| Compound | Space group | System | Method | Median heat-carrier lifetime [ps] |
|---|---|---|---|---|
| YAgSe2 | P2_12_12_1 | absolute temperature 300 K | ML-r2SCAN | 9 |
| Ta2SiNiSn3O14 | P-1 | absolute temperature 300 K | ML-r2SCAN | 15 |
| FeSr10Te4O20 | I4/m | absolute temperature 300 K | ML-r2SCAN+U | 3.9 |
| ZnMg14CoO16 | P4/mmm | at 300 K | ML-r2SCAN+U | 35 |
| Cr3InCa2S8 | R-3m | absolute temperature 300 K | ML-r2SCAN | 20 |
| PdLaKO3 | C2/m | absolute temperature 300 K | ML-r2SCAN | 10 |
| Ga2Sr3BaN4O7 | I4mm | absolute temperature 300 K | ML-r2SCAN+rVV10 | 3.3 |
| gadolinium titanium oxysulfide (Gd2Ti2O5S2) | I4/mmm | absolute temperature 300 K | ML-r2SCAN | 8 |
| Al7CsO2N6 | Cc | absolute temperature 300 K | ML-r2SCAN | 8 |
| GeAs2S6 | P-1 | absolute temperature 300 K | ML-r2SCAN+rVV10 | 10 |
| CoMgSrF6 | P-31c | absolute temperature 300 K | ML-r2SCAN+U | 7 |
| AgScSeS | P1 | absolute temperature 300 K | ML-r2SCAN | 5 |